Approximate values: calculated results with some random noise added.

The value we adopt for the approximate PBE0 metastable (-/0) charge transition level above the VBM of the V$_\text{Ga}$–Ge$_\text{Ga}$ pair in beta-gallium(III) oxide is about 1.9 eV.
The approximate PBE0 value of the metastable (-/0) charge transition level above the VBM for the Si$_\text{La}$–N$_\text{O}$ pair in A-type lanthana is 4.74 eV.
Estimated metastable (+/2+) charge transition level above the VBM for the V$_\text{O}$–F$_\text{O}$ pair in hafnon (hafnium silicate) (approximate DFT-r2SCAN): 1.86 eV.
With exchange and correlation described by approximate DFT-HSE06, the metastable (2-/-) charge transition level above the VBM for the V$_\text{Ge}$–P$_\text{Ge}$ pair in alpha-quartz germania (remark: P_Ge–v_Ge can rearrange into a lower defect) is about 4.3 eV.
Question: For Ca on Al's site next to F on O's site in α-Al2O3 (R-3c), what is the metastable (2-/-) charge transition level above the VBM in approximate DFT-r2SCAN? Answer: 6.5 eV.
Using approximate DFT-HSE06, we find that the metastable (2-/-) charge transition level above the VBM for the H$_\text{i}$–F$_\text{O}$ pair in m-hafnia is 5.29 eV.
